Neural-network predictions for materials that may not exist (not calculations).

Within ML-r2SCAN meta-GGA, Mg₁₀Sc₃Ti₂Cu₁₀Si₁₀ (P3m1, no. 156) is found to have a Fermi-surface rms average of vF of 4.5 ×10⁵ m/s. O₄VMo₅ (P4/mmm, no. 123) was studied in ML-r2SCAN meta-GGA, where its Fermi-surface rms average of vF equals 4.6 ×10⁵ m/s. ZrCePdN (Cmcm, no. 63) was studied in ML-r2SCAN meta-GGA, where its Fermi-surface rms average of vF equals 2.7 ×10⁵ m/s. Na₃Pt₂S₄ (Cmcm, no. 63) was studied in ML-r2SCAN+rVV10, where its Fermi-surface rms average of vF equals 2.5 ×10⁵ m/s. Ba₁₆Ca₈Ag₃Pt₉ (R3̄m, no. 166) was studied in ML-r2SCAN+rVV10, where its Fermi-surface rms average of vF equals 2.6 ×10⁵ m/s. Within ML-r2SCAN meta-GGA, InCu₆S₄ (I4/mmm, no. 139) is found to have a Fermi-surface rms average of vF of 3.1 ×10⁵ m/s. Within ML-r2SCAN meta-GGA, CoBa₂ (Fm3̄m, no. 225) is found to have a Fermi-surface rms average of vF of 2.9 ×10⁵ m/s. LiAu₄Pt₅ (P4/mmm, no. 123) was studied in ML-r2SCAN meta-GGA, where its Fermi-surface rms average of vF equals 6.6 ×10⁵ m/s. MgAl₄Cu₄Pd₃Pt₄ (P4/mmm, no. 123) was studied in ML-r2SCAN meta-GGA, where its Fermi-surface rms average of vF equals 7.8 ×10⁵ m/s. Within ML-r2SCAN meta-GGA, Mo2GeSi (P-6m2) is found to have a Fermi-surface rms average of vF of 4.4 ×10⁵ m/s. Ca2GaZn3Si4 (C2) was studied in ML-r2SCAN meta-GGA, where its Fermi-surface rms average of vF equals 9 ×10⁵ m/s. Within ML-r2SCAN meta-GGA, Ho₃WH₇ (Cmcm, no. 63) is found to have a Fermi-surface rms average of vF of 3.2 ×10⁵ m/s.